{"formula": "Y2AlTe", "sg": "R-3m", "case": "(10-17) surface", "xc": "ML-r²SCAN", "E_ads(H) from r2SCAN [eV]": -0.74}
{"formula": "EuZnSi", "sg": "P63/mmc", "case": "(0001) surface", "xc": "ML-RPBE", "RPBE-calculated adsorption energy E_ads for OH [eV]": -1.86}
{"formula": "EuFe2SiC", "sg": "Cmcm", "case": "(112) surface", "xc": "ML-RPBE", "DFT (RPBE) adsorption energy for C* [eV]": 1.83}
{"formula": "rhombohedral InTlTe(0001) surface", "sg": "R-3m", "xc": "ML-RPBE", "DFT (RPBE) adsorption energy for N* [eV]": 2.08}
{"formula": "monoclinic Ti6VAg5(001) surface", "sg": "P2/m", "xc": "ML-r²SCAN", "E_ads(H) from r2SCAN [eV]": -0.19}
{"formula": "orthorhombic CaSrO3(001) surface", "sg": "Pnma", "xc": "ML-BEEF-vdW, on RPBE's structures", "E_ads of CO (BEEF-vdW) [eV]": -0.89}
{"formula": "monoclinic V2CoPtRh2(20-1) surface", "sg": "P2/m", "xc": "an ML model of the study of adsorption in HSE06 (starting from r²SCAN+rVV10's structures)", "hybrid-DFT (HSE06) adsorption energy for *C [eV]": 1.60}
{"formula": "tetragonal ordered Zr0.5Ti2.5Ru2(101) surface", "sg": "P4/mmm", "xc": "ML-r²SCAN", "ΔE_CH3* (r2SCAN) [eV]": -0.41}
{"formula": "monoclinic Mg5Te4O(210) surface", "sg": "P2_1", "xc": "ML-RPBE", "RPBE-calculated adsorption energy E_ads for CH3 [eV]": 1.19}
{"formula": "cubic BMo3(111) surface", "sg": "Pm-3m", "xc": "ML-r²SCAN", "E_ads(H) from r2SCAN [eV]": -0.98}
{"formula": "monoclinic Cu2SiIn2S5(11-1) surface", "sg": "Cm", "xc": "an ML model of the study of adsorption in HSE06+D4 (starting from r²SCAN's structures)", "adsorption energy ΔE_S calculated with HSE06+D4 [eV]": 0.21}
{"formula": "cubic S7Au(111) surface", "sg": "Fm-3m", "xc": "ML-r²SCAN", "E_ads(H) from r2SCAN [eV]": -0.27}
{"formula": "trigonal La3GeTe2(0001) surface", "sg": "P-3m1", "xc": "ML-RPBE", "RPBE-calculated adsorption energy E_ads for OH [eV]": -1.98}
{"formula": "triclinic ordered Mn2As0.25P0.75(010) surface", "sg": "P-1", "xc": "ML-r²SCAN", "ΔE_OOH* (r2SCAN) [eV]": 2.67}
{"formula": "LaZnSb2", "sg": "P21/c", "case": "(11-1) surface", "xc": "ML-RPBE", "DFT (RPBE) adsorption energy for H* [eV]": 0.18}
{"formula": "filled skutterudite YbFe4P12(110) surface", "xc": "ML-r²SCAN", "E_ads(C) from r2SCAN [eV]": 2.73}
{"formula": "cubic CaMnCrW(110) surface", "sg": "Fm-3m", "xc": "ML-r²SCAN", "E_ads(O) from r2SCAN [eV]": -2.67}
{"formula": "orthorhombic magnesium orthotitanate (Mg2TiO4)", "sg": "Cmmm", "case": "(201) surface", "xc": "ML-RPBE", "DFT (RPBE) adsorption energy for O* [eV]": 2.66}
{"formula": "rhombohedral SrMgAg2(02-21) surface", "sg": "R-3m", "xc": "ML-r²SCAN", "ΔE_OH* (r2SCAN) [eV]": -2.03}
{"formula": "FeGe2", "sg": "I4/mmm", "case": "(110) surface", "xc": "an ML model of the study of adsorption in HSE06+D4 (starting from r²SCAN's structures)", "adsorption energy ΔE_F calculated with HSE06+D4 [eV]": -0.40}
{"formula": "tetragonal ScNiB2(001) surface", "sg": "P4/nmm", "xc": "ML-RPBE", "RPBE-calculated adsorption energy E_ads for OH [eV]": -1.18}
{"formula": "Ac2KMg", "sg": "Fm-3m", "case": "(110) surface", "xc": "ML-BEEF-vdW, on RPBE's structures", "E_ads(N) from BEEF-vdW [eV]": -1.84}
{"formula": "rhombohedral zirconium monobromide (ZrBr)", "sg": "R-3m", "case": "(0001) surface", "xc": "ML-r²SCAN", "E_ads(H) from r2SCAN [eV]": 0.01}
{"formula": "cubic Fe10GaB3(111) surface", "sg": "Fm-3m", "xc": "ML-RPBE", "DFT (RPBE) adsorption energy for H* [eV]": -0.57}